Estimated by a model fitted to DFT

## 2H-AlN, vacancy on the N site beside As in place of one N atom
surrogate HSE06 results
binding energy at E_F = the conduction band's bottom: 1.26 eV

## hexagonal GaN, C on N's site next to N on Ga's site
ML-predicted HSE06 results
association energy for C_N(-1) + N_Ga(0) → C_N–N_Ga(-1): 1.39 eV

## θ-Al2O3 (C2/m), Mo substituting for Al next to Na in place of one Al atom
estimated HSE06 results
binding energy of the pair in charge state +3: 0.51 eV

## zinc-blende InP (F-43m), Cd_In-F_i pair
surrogate HSE06 results
binding energy with pair and constituents neutral: 0.88 eV

## alpha-BeO, substitutional Ge on the Be sublattice paired with a missing O atom
estimated HSE06 results
binding energy (positive if they attract) (Ge_Be(-2) + v_O(0) → Ge_Be–v_O(-2)): 4.22 eV

## molybdenite (MoS2) (P63/mmc), Si at a site normally held by Mo immediately neighbouring the S monovacancy
ML-estimated HSE06 results
binding energy evaluated at the conduction band's bottom: -0.18 eV

## 3C-SiC (F-43m), Ge on Si's site next to Sb on C's site
ML-predicted HSE06 results
energy released by the reaction Ge_Si(0) + Sb_C(+1) → Ge_Si–Sb_C(+1): -0.18 eV

## silicon, complex of substitutional Cd on the Si site and a single B atom replacing Si at nearest-neighbour separation
ML-estimated HSE06 results
E_B (neutral): 0.74 eV

## zinc-blende GaAs (F-43m), Be_Ga-In_Ga pair
ML-predicted HSE06 results
energy gain upon Be_Ga(-1) + In_Ga(0) → Be_Ga–In_Ga(-1): 0.02 eV

## α-quartz SiO2, Be atom at an interstitial site paired with a F_i interstitial
surrogate HSE06 results
neutral binding energy: 3.86 eV

## zinc-blende SiGe (F-43m), Sb in place of one Si atom beside Be at a Ge site, an ordered alloy
surrogate HSE06 results
binding energy at E_F = mid-gap: 1.02 eV

## anatase TiO2, silicon on the titanium site paired with an extra, interstitial nitrogen atom
ML-predicted HSE06 results
binding energy (positive if they attract) (Fermi level at mid-gap): 0.78 eV

## rock-salt MgO, Cd_Mg substitutional defect next to one Cl atom in place of a host O atom
estimated HSE06 results
energy released by the reaction Cd_Mg(-1) + Cl_O(+1) + e⁻ → Cd_Mg–Cl_O(-1): 1.05 eV

## monoclinic HfO2, Fe_i interstitial beside C at an O site
ML-estimated HSE06 results
Fermi-level-dependent binding energy at the host's own trapped hole's level: -4.3 eV

## zinc-blende GaP, complex of Hf on the Ga site and Re replacing a Ga atom
ML-predicted HSE06 results
fixed-charge binding energy for Hf_Ga(+1) + Re_Ga(0) → Hf_Ga–Re_Ga(+1): 0.21 eV

## bixbyite In2O3 (Ia-3), Ca_In-Ga_In complex
ML-predicted HSE06 results
equilibrium binding energy at the host's own trapped hole's level: 0.3 eV

## beta-Ga2O3 (C2/m), interstitial Cu next to interstitial Ni
ML-estimated HSE06 results
binding energy, neutral complex from neutral partners: 0.39 eV

## zinc-blende ZnTe, C on Te's site next to Sr on Zn's site
ML-predicted HSE06 results
binding energy (attraction positive) for C_Te(-2) + Sr_Zn(0) → C_Te–Sr_Zn(-2): 0.51 eV

## monoclinic ZrO2 (P21/c), nearest-neighbour configuration of substitutional Zn on the Zr site and H at an interstitial site
ML-estimated HSE06 results
binding energy, neutral complex from neutral partners: 4.68 eV

## diamond, P on C's site next to interstitial Mn
ML-estimated HSE06 results
binding energy (positive if they attract) (P_C(0) + Mn_i(-1) → P_C–Mn_i(-1)): 2.22 eV

## zinc-blende ZnSe, P in place of one Zn atom next to an extra, interstitial Li atom
ML-predicted HSE06 results
fixed-charge binding energy for P_Zn(+1) + Li_i(+1) → P_Zn–Li_i(+2): -0.21 eV

## cuprite Cu2O, Ag on Cu's site next to Ge on Cu's site
estimated HSE06 results
E_B (neutral): 0.13 eV

## HfZrO4 (Pc), single Co interstitial adjacent to Ti substituting for Zr, an ordered alloy
surrogate HSE06 results
Fermi-level-dependent binding energy at the host's own trapped hole's level: 0.25 eV

## alpha-quartz GeO2 (P3121), Te_O-Cl_i pair
surrogate HSE06 results
binding energy in the neutral charge state: 0.75 eV